# Output of a DFT surrogate for materials that may not exist (not first-principles results)

When interstitial Hg in HgF2 (P21/m) (in the growth that favours it most) is calculated with ML-r2SCAN with HSE06 band edges (remark: further charges may be stable), the E_form (E_F at midgap) is 0.0 eV.